# Surrogate-model predictions for real and hypothetical materials

Mg4Ta2WO12 (R-3), (0001) face by ML-r2SCAN meta-GGA => surface energy γ 0.94 J m-2
CaFeF5 (P21/c), (001) surface by ML-r2SCAN+U => surface energy γ 0.47 J m-2
MgSe (P63mc), (11-20) face by ML-r2SCAN+rVV10 => surface energy γ 0.59 J m-2
Ca10Sc5Ga5Te38Pd14 (P3m1), (0001) face by ML-DFT (PBEsol) => surface energy γ 0.26 J m-2
Zn5SnTe6 (P-3m1), (01-11) face by ML-r2SCAN+rVV10 => surface energy γ 0.35 J m-2
V3Zn2N (P4132), (210) face by ML-r2SCAN meta-GGA => surface energy γ 2.59 J m-2
BaSn2O3 (Imma), (011) face by ML-r2SCAN meta-GGA => surface energy γ 0.35 J m-2
Mo4Pd9Ru3 (P4/ncc), (112) face by ML-r2SCAN+rVV10 => surface energy γ 2.47 J m-2
Na2Sn3Cl8 (R-3m), (10-11) face by ML-r2SCAN+U => surface energy γ 0.09 J m-2
Ca2Ni2In (Immm), (103) face by ML-r2SCAN meta-GGA => surface energy γ 0.89 J m-2
SiCd4Zn4Sn3O16 (P2), (100) surface by ML-r2SCAN meta-GGA => surface energy γ 1.05 J m-2
NaNp2S3 (C2/m), (10-1) surface by ML-r2SCAN meta-GGA => surface energy γ 0.53 J m-2